A fitted model's guesses for real and hypothetical materials

Na2MgHfO4 (I-4), (114) surface by ML-BEEF-vdW, on RPBE's structures -> adsorption energy of H by BEEF-vdW 0.48 eV
TaCoNi2 (I4/mmm), (116) surface by an ML model of the study of adsorption in HSE06+D4 (starting from r²SCAN's structures) -> adsorption energy of Cl by HSE06+D4 -2.29 eV
CdPt(BO3)2 (C2/c), (11-1) surface by an ML model of the study of adsorption in HSE06+D4 (starting from r²SCAN's structures) -> adsorption energy of H by HSE06+D4 -1.52 eV
CrFe7Ge8 (Immm), (101) surface by an ML model of the study of adsorption in HSE06+D4 (starting from r²SCAN's structures) -> adsorption energy of H by HSE06+D4 -0.57 eV